Q: What does ML-r2SCAN+rVV10 give for amorphous GaHfO<sub>x</sub> (Ga:Hf = 95:5) (remark: a learned potential made the glass)?
A: The formation energy is -2.11 eV/atom.

Task: estimate the ML-r2SCAN+rVV10 result for amorphous Hf<sub>0.37</sub>Na<sub>0.36</sub>Si<sub>0.27</sub>O<sub>x</sub> (remark: a learned potential made the glass).
Answer: formation energy -3.13 eV/atom

Task: estimate the ML-r2SCAN+rVV10 result for amorphous Si-Sc-Y-O-N (cation ratio Si:Sc:Y = 52:37:11, N/(N+O) = 0.5) (remark: a learned potential made the glass).
Answer: formation energy -2.39 eV/atom

Q: What does ML-r2SCAN+rVV10 give for amorphous Ta–Ge–Te–Se (9 at.% Ta, 30 at.% Ge, 47 at.% Te and 14 at.% Se) (remark: a learned potential made the glass)?
A: The formation energy is -0.09 eV/atom.

Q: What does ML-r2SCAN+rVV10 give for amorphous Zr–Te–Se (21 at.% Zr, 22 at.% Te and 57 at.% Se) (remark: a learned potential made the glass)?
A: The formation energy is -0.66 eV/atom.

Q: What does ML-r2SCAN+rVV10 give for amorphous Si-Nb-O-N (cation ratio Si:Nb = 61:39, N/(N+O) = 0.58) (remark: a learned potential made the glass)?
A: The formation energy is -1.79 eV/atom.

Q: What does ML-r2SCAN+rVV10 give for amorphous B<sub>0.69</sub>P<sub>0.27</sub>Zn<sub>0.04</sub>O<sub>x</sub> (remark: a learned potential made the glass)?
A: The formation energy is -2.42 eV/atom.

Q: What does ML-r2SCAN+rVV10 give for amorphous Zn56In19Ga14Sn11 oxide (remark: a learned potential made the glass)?
A: The formation energy is -1.70 eV/atom.

Task: estimate the ML-r2SCAN+rVV10 result for amorphous Zr<sub>0.5</sub>La<sub>0.28</sub>Si<sub>0.22</sub>O<sub>x</sub> (remark: a learned potential made the glass).
Answer: formation energy -3.56 eV/atom

Task: estimate the ML-r2SCAN+rVV10 result for amorphous La<sub>0.63</sub>Lu<sub>0.16</sub>Hf<sub>0.12</sub>Zr<sub>0.09</sub>O<sub>x</sub> (remark: a learned potential made the glass).
Answer: formation energy -3.73 eV/atom

Q: What does ML-r2SCAN+rVV10 give for amorphous HfSiAlO<sub>x</sub> (Hf:Si:Al = 83:15:2) (remark: a learned potential made the glass)?
A: The formation energy is -3.59 eV/atom.

Q: What does ML-r2SCAN+rVV10 give for amorphous TaGeO<sub>x</sub> (Ta:Ge = 82:18) (remark: a learned potential made the glass)?
A: The formation energy is -2.82 eV/atom.

Task: estimate the ML-r2SCAN+rVV10 result for amorphous Na<sub>0.53</sub>Si<sub>0.47</sub>O<sub>x</sub> (remark: a learned potential made the glass).
Answer: formation energy -2.66 eV/atom

Task: estimate the ML-r2SCAN+rVV10 result for amorphous Si62Ba23B15 oxynitride with 19% N (remark: a learned potential made the glass).
Answer: formation energy -2.63 eV/atom

Task: estimate the ML-r2SCAN result for amorphous Co–Cr–B (75 at.% Co, 14 at.% Cr and 11 at.% B) (remark: a learned potential made the glass).
Answer: formation energy 0.15 eV/atom

Q: What does ML-r2SCAN+rVV10 give for amorphous HfTiTaO<sub>x</sub> (Hf:Ti:Ta = 80:14:6) (remark: a learned potential made the glass)?
A: The formation energy is -3.64 eV/atom.

Task: estimate the ML-r2SCAN+rVV10 result for amorphous Ti41Al35Hf24 oxide (remark: a learned potential made the glass).
Answer: formation energy -3.38 eV/atom

Task: estimate the ML-r2SCAN+rVV10 result for amorphous As31Sb69 (remark: a learned potential made the glass).
Answer: formation energy 0.11 eV/atom

Task: estimate the ML-r2SCAN+rVV10 result for amorphous Si16Te41S43 (remark: a learned potential made the glass).
Answer: formation energy -0.26 eV/atom

Q: What does ML-r2SCAN+rVV10 give for amorphous Sb91Zr9 oxide (remark: a learned potential made the glass)?
A: The formation energy is -1.60 eV/atom.

Task: estimate the ML-r2SCAN+rVV10 result for amorphous Hf–Se–S (44 at.% Hf, 37 at.% Se and 19 at.% S) (remark: a learned potential made the glass).
Answer: formation energy -1.40 eV/atom

Q: What does ML-r2SCAN+rVV10 give for amorphous Si-Sr-O-N (cation ratio Si:Sr = 85:15, N/(N+O) = 0.14) (remark: a learned potential made the glass)?
A: The formation energy is -2.73 eV/atom.

Task: estimate the ML-r2SCAN+rVV10 result for amorphous Mg<sub>0.49</sub>In<sub>0.33</sub>Ga<sub>0.18</sub>O<sub>x</sub> (remark: a learned potential made the glass).
Answer: formation energy -2.28 eV/atom

Task: estimate the ML-r2SCAN+rVV10 result for amorphous Si<sub>0.74</sub>Al<sub>0.16</sub>Nb<sub>0.1</sub>O<sub>x</sub> (remark: a learned potential made the glass).
Answer: formation energy -2.97 eV/atom

Q: What does ML-r2SCAN+rVV10 give for amorphous In<sub>0.54</sub>Ga<sub>0.34</sub>Si<sub>0.12</sub>O<sub>x</sub> (remark: a learned potential made the glass)?
A: The formation energy is -2.01 eV/atom.

Q: What does ML-r2SCAN+rVV10 give for amorphous B<sub>0.35</sub>Na<sub>0.34</sub>Si<sub>0.23</sub>Ge<sub>0.08</sub>O<sub>x</sub> (remark: a learned potential made the glass)?
A: The formation energy is -2.50 eV/atom.

Q: What does ML-r2SCAN+rVV10 give for amorphous Si<sub>0.56</sub>Mg<sub>0.34</sub>P<sub>0.1</sub>O<sub>x</sub> (remark: a learned potential made the glass)?
A: The formation energy is -2.92 eV/atom.

Task: estimate the ML-r2SCAN+rVV10 result for amorphous Te56Lu44 oxide (remark: a learned potential made the glass).
Answer: formation energy -2.18 eV/atom

Task: estimate the ML-r2SCAN+rVV10 result for amorphous Nb–Ge–Sb–Se (17 at.% Nb, 10 at.% Ge, 8 at.% Sb and 65 at.% Se) (remark: a learned potential made the glass).
Answer: formation energy -0.41 eV/atom

Q: What does ML-r2SCAN+rVV10 give for amorphous AlHfO<sub>x</sub> (Al:Hf = 97:3) (remark: a learned potential made the glass)?
A: The formation energy is -3.25 eV/atom.

Task: estimate the ML-r2SCAN+rVV10 result for amorphous silicon-boron (71 at.% Si and 29 at.% B, ρ = 2.911 g/cm³) (remark: a learned potential made the glass).
Answer: formation energy 0.34 eV/atom

Task: estimate the ML-r2SCAN+rVV10 result for amorphous Lu88Hf12 oxide (remark: a learned potential made the glass).
Answer: formation energy -3.70 eV/atom